A fitted model's guesses for materials that may not exist (not calculations)

compound & symmetry & functional & result \\
\hline
ZnAg2Mg6 & Imm2, No. 44 & ML-r2SCAN & ωp,max 6.27 eV \\
Fd-3m Ge(111) on P-4m2 AlInP2(100) [zincblende (110)], fit 3 & - & ML-r2SCAN+rVV10 with HSE06 band edges & conduction band lineup (film measured from the substrate) -0.34 eV \\